In3Se3N in R-3m, no. 166 / ML-r2SCAN (remark: without LO-TO splitting) / highest-frequency Γ mode without LO–TO splitting 570 cm-1
KLi3B4O8 in R-3 / ML-r2SCAN (remark: without LO-TO splitting) / highest-frequency Γ mode without LO–TO splitting 1460 cm-1
V2CrO8 in Cm / ML-r2SCAN (remark: without LO-TO splitting) / highest-frequency Γ mode without LO–TO splitting 1093 cm-1
Sr3YCo2O8 in Pm / ML-r²SCAN+U (remark: without LO-TO splitting) / highest-frequency Γ mode without LO–TO splitting 632 cm-1
LaCaC4 in P4/mmm, no. 123 / ML-r2SCAN (remark: without LO-TO splitting) / highest-frequency Γ mode without LO–TO splitting 1807 cm-1
W2NiCuSr4O12 in P4/m, no. 83 / ML-r2SCAN (remark: without LO-TO splitting) / highest-frequency Γ mode without LO–TO splitting 840 cm-1
VNaRb2O4 in R-3m, no. 166 / ML-r2SCAN (remark: without LO-TO splitting) / highest-frequency Γ mode without LO–TO splitting 871 cm-1
Sn5RaBa3O14 in P-1, no. 2 / ML-r2SCAN (remark: without LO-TO splitting) / highest-frequency Γ mode without LO–TO splitting 681 cm-1
CdCu2SiTe4 in I-42m, no. 121 / ML-r²SCAN+rVV10 (remark: without LO-TO splitting) / highest-frequency Γ mode without LO–TO splitting 357 cm-1
NiGeO3 in R-3, no. 148 / ML-r²SCAN+U (remark: without LO-TO splitting) / highest-frequency Γ mode without LO–TO splitting 701 cm-1
MnLi2F4 in P21, no. 4 / ML-r²SCAN+U (remark: without LO-TO splitting) / highest-frequency Γ mode without LO–TO splitting 537 cm-1
ordered W0.6Mo0.4O3 in P1, no. 1 / ML-r²SCAN+U (remark: without LO-TO splitting) / highest-frequency Γ mode without LO–TO splitting 1072 cm-1
Si3Cu3P2S8 in P1, no. 1 / ML-r2SCAN (remark: without LO-TO splitting) / highest-frequency Γ mode without LO–TO splitting 599 cm-1
Er2ScAl3N6 in P21/c / ML-r2SCAN (remark: without LO-TO splitting) / highest-frequency Γ mode without LO–TO splitting 817 cm-1
LaIn3 in Fm-3m / ML-r2SCAN (remark: without LO-TO splitting) / highest-frequency Γ mode without LO–TO splitting 140 cm-1
CoLiPO4 in Cc, no. 9 / ML-r²SCAN+U (remark: without LO-TO splitting) / highest-frequency Γ mode without LO–TO splitting 1119 cm-1
Al14Na3Ge2 in I4/mmm, no. 139 / ML-r2SCAN (remark: without LO-TO splitting) / highest-frequency Γ mode without LO–TO splitting 373 cm-1
ordered Hg0.25Cd0.5Zn0.25Te in P-4m2, no. 115 / ML-r²SCAN+rVV10 (remark: without LO-TO splitting) / highest-frequency Γ mode without LO–TO splitting 174 cm-1
Ta4S in P4/nmm, no. 129 / ML-r2SCAN (remark: without LO-TO splitting) / highest-frequency Γ mode without LO–TO splitting 305 cm-1
LaAgSe2 in P21/c / ML-r2SCAN (remark: without LO-TO splitting) / highest-frequency Γ mode without LO–TO splitting 184 cm-1
Rb2TiF8 in C2/m / ML-r2SCAN (remark: without LO-TO splitting) / highest-frequency Γ mode without LO–TO splitting 742 cm-1
Sr2CuH2Se4O12 in P-1, no. 2 / ML-r2SCAN (remark: without LO-TO splitting) / highest-frequency Γ mode without LO–TO splitting 3411 cm-1
SnCoY2Te5 in Pmma, no. 51 / ML-r²SCAN+rVV10 (remark: without LO-TO splitting) / highest-frequency Γ mode without LO–TO splitting 214 cm-1
BiTl2Sc7Cs2S14 in P-6m2, no. 187 / ML-r2SCAN (remark: without LO-TO splitting) / highest-frequency Γ mode without LO–TO splitting 369 cm-1